Estimates, from a fitted model

Parameter used for CsLi0.18W1.82O6 — ML-estimated band gap: 3.7 electron-volts